These calculated values have been blurred a little, so none is exact

We ran approximate HSE on Nb on Ti's site next to a vacancy of Ti in anatase TiO2 (I41/amd) (remark: the host may rearrange around Nb_Ti–v_Ti(+2); the host may rearrange around Nb_Ti–v_Ti(+1)) and found that its (2+/+) charge transition level above the VBM is 0.99 eV.
We ran approximate HSE on a complex of substitutional Y on the Al site and substitutional Ga on the Al site in α-alumina (No. 167) and found that its (+/0) charge transition level above the VBM is 0.13 eV.